Approximate values: calculated results with some random noise added.

This section concerns vacancy-assisted diffusion of substitutional Ni on Ta sites in bcc Ta (Im-3m, #229), whose E_bind of the vacancy-impurity complex (attractive if > 0) in approximate r²SCAN is about 0.48 eV.
Method: approximate r2SCAN+rVV10 with HSE06 band edges; property: band offset VBM(MoS₂) − VBM(PtSSe); structure: a vertical PtSSe/MoS₂ heterostructure of monolayers (remark: this method failed a lab check: barrier for holes); value: about -0.28 eV.
For a system consisting of a MgB₂ contact on InAlP₂(001) (remark: this method failed its lab check), the approximate r2SCAN with HSE06 band edges Schottky barrier height for electrons is about 0.7 eV.
In the case of Mg on In's site next to Ti on In's site in bixbyite In2O3 (Ia-3), the association energy for neutral defects (energy released on pairing) from approximate HSE is about 1.6 eV.
For F on O's site next to Nb on Hf's site in monoclinic HfO2 (P21/c) (remark: some electrons of F_O–Nb_Hf(-3) may be the host's own), the approximate HSE metastable (-2/-3) charge transition level above the VBM is 5.27 eV.
For reference, the approximate r²SCAN E(d = 4.9 Å) − E(nearest pair) for q = 0 (lowest found) for a pair made of an O dopant on a P site and a Be dopant on an In site in InP is about 0.54 eV.
The approximate HSE association energy for neutral defects (energy released on pairing) for a pair made of a Sc dopant on a Si site and an Al dopant on a Si site in 4H-SiC (P6₃mc, #186) is about 0.0 eV.
What does approximate HSE give for the association energy for neutral defects (energy released on pairing) of Zr on Sc's site next to interstitial H in cubic Sc2O3 (Ia-3)? about 3.79 eV.
For a pair made of a missing Hf atom and a W dopant on a Hf site in monoclinic HfO₂ (P2₁/c, #14) (remark: W_Hf–v_Hf can rearrange into a lower defect; v_Hf(-4) may not be converged), we find the approximate HSE association energy for (W_Hf–v_Hf)′′ from W_Hf•• + v_Hf′′′′ (energy released on pairing) to be 2.49 eV.
Next is tellurium substituted for arsenic at the interface of AlAs grown on GaAs(001) (at a coverage of 1.56 × 10¹⁴ atoms cm⁻²), where approximate r²SCAN puts the energy with respect to the main interfacial site when replacing arsenic in the first atomic layer of GaAs at about 0.03 eV.
Applied to Pt migration by the interstitial mechanism in AlN (P63mc, wurtzite, charge 0), approximate r²SCAN gives the barrier to migration along the (0 0 1) plane as 1.87 eV.
With approximate r²SCAN, the site energy when replacing a host atom in the third silicon atomic layer, with the main interface site taken as zero for N replacing Ge or Si at the interface between Si₀.₅Ge₀.₅ and the Si(110) substrate (at a coverage of 1.19 × 10¹⁴ atoms cm⁻²) (remark: another sort of site lies lower; the alloy is an ordered stand-in) is 0.3 eV.
Approximate HSE association energy for Fermi level at the conduction band minimum (energy released on pairing) for Se on As's site next to Si on As's site in zinc-blende GaAs (F-43m): about 0.24 eV.
For Sn on Hf's site next to a vacancy of Hf in monoclinic HfO2 (P21/c) (remark: Sn_Hf–v_Hf(-4) may not be converged; Sn_Hf–v_Hf can rearrange into a lower defect; v_Hf(-4) may not be converged), the association energy for (Sn_Hf–v_Hf)′′′′ from Sn_Hf× + v_Hf′′′′ (energy released on pairing) expected from approximate HSE is 0.17 eV.
For a pair made of a missing Al atom and a Si dopant on an Al site in theta-Al₂O₃ (remark: the host may rearrange around Si_Al–v_Al(+2); the host may rearrange around Si_Al–v_Al(+1)), the (+2/+1) charge transition level above the VBM at the approximate PBE0 level of theory is about 0.9 eV.
Q: What is the approximate HSE relative energy of an interstitial in the bulk of AlAs (main interface site as zero) for an interstitial fluorine atom at the interface of AlAs grown on (001)-oriented GaAs (at a coverage of 1.56 × 10¹⁴ atoms cm⁻²)? A: 0.05 eV.
